Approximate values from a learned model for materials that may not exist:

- Rb4Cu2SnGe in Amm2: ML-DFT (r2SCAN) valence-band hole effective mass 1.92 m_e
- CsHf2N3 in Fddd, (010) surface: ML-DFT (r2SCAN) ionisation energy 1.88 eV
- PdS (palladium(II) sulfide) in P42/m, I_S defect: ML-hybrid DFT (HSE06) (remark: further charges may be stable) (0/+1) charge transition level above the VBM 0.84 eV
- Mn3SnGe2 in P6/mmm: ML-DFT (r2SCAN) unscreened plasma frequency 3.53 eV
- Be13Zn2Si3N6O12 in P-1, (001) surface, from the bulk band edges: ML-hybrid DFT (HSE06) ionisation energy 6.74 eV
- non-crystalline 31.6Al2O3-47.4TiO2-21.1HfO2 (mol%): ML-r2SCAN with HSE06's shift (remark: a learned potential made the glass; this method failed a lab check) estimated Tauc gap 4.28 eV
- Ga2Si2O7 in P43212, (101) surface: ML-DFT (r2SCAN) ionisation energy 7.91 eV
- La4MnPo2O12 in P-1: ML-r2SCAN+U (remark: without LO-TO splitting) highest phonon wavenumber at q = 0 (without LO–TO splitting) 650 cm-1
- Mg3W2O9 in R-3m: ML-r2SCAN, quasi-harmonic to first order mean linear thermal expansion coefficient at 300 K from r2SCAN 8.6 ×10⁻⁶ K⁻¹
- NiH3IO6·6H2O in Pc, neutral V_I defect, I-rich chemical potentials: ML-r2SCAN+rVV10 defect formation energy 3.66 eV
- Ga4V2O9 in C2/m: ML-hybrid DFT (HSE06) estimated E_gap 3.01 eV
- (BrOF2)(SbF6) in Imm2: ML-r2SCAN+rVV10 shear modulus G 7.7 GPa
- MoRh2Co5 in I4/mmm: ML-DFT (r2SCAN) ΔE_f 0.09 eV/atom
- a-Fe93Si7: ML-DFT (r2SCAN) (remark: a learned potential made the glass) density (d) 7.41 g/cm3
- LuB2 on Si(111): ML-r2SCAN with HSE06 band edges (remark: this method failed a lab check) Schottky barrier height for electrons 0.36 eV
- Hf2Co2Ir2ZnAl in P-4m2: ML-DFT (r2SCAN) estimated E_gap 0.00 eV